rhombohedral Mg₂Pd₃In₂ in R3m / ML-r2SCAN / stiffness coefficient c12: 83 GPa
tetragonal Fe₂SeS in P4mm, temperature: 300 K / ML-r²SCAN+rVV10 / volumetric specific heat at constant volume: 1.94 MJ/(m³ K)